Estimates for ideal, clean interfaces

R-3m B13C2(01-12) on Im-3m Ra(110) / ML-r²SCAN+rVV10 / separation work: 2.2 J m⁻²